# Neural-network predictions for materials that may not exist

When orthorhombic TlCdAsS₃(110) surface in No. 31 is calculated with ML-r2SCAN+rVV10, the VBM depth below vacuum is 5.5 eV. When Sr₂Si (100) on top of CsPbCl₃ (110) is calculated with ML-r2SCAN+rVV10 with HSE06 band edges, the valence band offset (Sr₂Si relative to CsPbCl₃) is 1.2 eV. When the β-Al₁.₂₅Ga₀.₇₅O₃/β-Ga₂O₃ interface (substrate: β-Al₀.₂₅Ga₁.₇₅O₃(001)) is calculated with an ML model of a dielectric-dependent hybrid with spin–orbit coupling (remark: this method failed a lab check), the conduction band offset (β-Ga₂O₃ relative to β-Al₁.₂₅Ga₀.₇₅O₃) is -1.1 eV. We ran ML-hybrid DFT (HSE06) on orthorhombic ScAlTiO₅(100) surface in No. 61 (from the bulk band edges) and found that its VBM depth below vacuum is 8.0 eV. When a-S₄₆Se₂₈Si₂₆ is calculated with ML-r2SCAN+rVV10 (remark: a learned potential made the glass), the ρ is 2.5 g/cm³. When Si/InP0.875Sb0.125 on In0.35Ga0.65As(110) is calculated with ML-HSE06 with spin–orbit coupling (remark: this method failed a lab check), the valence band offset (Si relative to InP₀.₈₇₅Sb₀.₁₂₅) is 0.0 eV. When triclinic V₆IrSn in No. 2 is calculated with ML-DFT (r2SCAN), the plasma frequency ωp is 2.3 eV. When monoclinic Mg₃AgAu₂F₁₃(001) surface in No. 14 (from the bulk band edges) is calculated with ML-hybrid DFT (HSE06), the VBM depth below vacuum is 8.5 eV. When Cr and Ag on each other's sites in AgCr12 in Im-3 (charge: 0) is calculated with ML-DFT (r2SCAN), the defect formation energy E_form of a closely spaced antisite pair is 0.6 eV. We ran ML-r2SCAN, from the Fermi surface on orthorhombic Li₂Mg₃ in No. 62 and found that its average Drude plasma frequency is 5.5 eV. When orthorhombic OGe₂(102) surface in No. 62 is calculated with ML-DFT (r2SCAN), the DFT-r2SCAN H₂O adsorption energy is -0.7 eV. When the interface between Cr (110) and BaO-ended BaZrO₃ (001) (cubic perovskite type) is calculated with ML-r2SCAN+rVV10 (remark: this method failed a lab check), the work of separation (WoS) is 1.0 J/m2. When triclinic LiFeAsO₃ in No. 1 is calculated with ML-hybrid DFT (HSE06), the predicted energy band gap is 3.2 eV. When monoclinic PrYIn₆N₈ in No. 8 is calculated with ML-DFT (r2SCAN), the B0 is 131 GPa. When rhombohedral CdZnTeS in No. 160 is calculated with ML-DFT (r2SCAN), the B0 is 54 GPa. We ran ML-DFT (r2SCAN) on orthorhombic InScO₃(101) surface in No. 62 and found that its VBM depth below vacuum is 6.3 eV. When the interface between Pd (111) and HfN (001) (rock salt type) is calculated with ML-r2SCAN+rVV10 (remark: this method failed a lab check), the work of separation (WoS) is 4.1 J/m2. We ran ML-r2SCAN+rVV10 on a-Si₀.₆₉B₀.₂Al₀.₁₁O₀.₅N₀.₈₉ (remark: a learned potential made the glass) and found that its ρ is 2.7 g/cm³. When triclinic Cu₂₃VO₂₄ in No. 2 is calculated with ML-r2SCAN+U, the formation enthalpy is -0.9 eV/atom. When YN in F-43m is calculated with ML-DFT (r2SCAN), the r2SCAN electronic dielectric constant is 5.9. We ran ML-DFT (r2SCAN) on ZrO₂ covered by crystalline CdNb, interfacial oxygen 4.5 nm⁻² (remark: a learned potential made the glass) and found that its unrelaxed work of separation is 3.1 J/m2. When a FeAl₃Si₂ (100)/Ba₂ZnO₃ (001) Schottky contact is calculated with ML-r2SCAN+rVV10 with HSE06 band edges (remark: this method failed a lab check), the electron Schottky barrier is 0.7 eV. We ran ML-DFT (r2SCAN) on Mo3Cu on amorphous ZrO2 with 7 O/nm² between them (remark: a learned potential made the glass; this method failed a lab check) and found that its effective workfunction Φ_eff is 4.5 eV. When the interface between Sn (100) and B-ended ZrB₂ (0001) (aluminium diboride type) is calculated with ML-r2SCAN+rVV10 (remark: this method failed a lab check), the work of separation (WoS) is 2.4 J/m2.